# Estimates from a network trained on simulations for materials that may not exist

crystal & space group & system & method & remark & result \\
\hline
amorphous iron-tungsten-niobium-silicon (63 at.% Fe, 26 at.% W, 4 at.% Nb and 7 at.% Si) & - & - & ML-r²SCAN & a learned potential made the glass; the modulus is about 15% above a fully relaxed glass's & E-modulus 170 GPa \\
Er₂MgSe₄ spinel & - & Cr at the Mg position (CrMg), defect formation energy minimized over growth conditions & ML-r²SCAN+rVV10 with HSE06 band edges & further charges may be stable & formation energy ΔEf with the Fermi level at the center of the bandgap 0.88 eV \\
Au (111)/CuGaTe₂ (101) stack & - & - & ML-r²SCAN+rVV10 with HSE06 band edges & this method failed a lab check & ΦBn 0.84 eV \\
BiInSe₃ & #62 & - & ML-r²SCAN and r²SCAN+rVV10 & - & high-frequency dielectric constant 10.8 \\